At the ML-r2SCAN+rVV10 level, Ru4S9Br4 in P4/nmm shows a G of 21 GPa.
At the ML-DD-RSH-CAM level, a N_O center in AlInZnO4 in Cmcm (remark: further charges may be stable) shows a (+1/0) CTL above the VBM of 0.8 eV.
According to ML-r2SCAN+U, V2BaO5 in Pmmn (T = 300 K) has a k_L (no isotope scattering) of 5 W m-1 K-1.
According to ML-HSE06, Al4In6Te25 in C2/m has a predicted electronic band gap of 1.2 eV.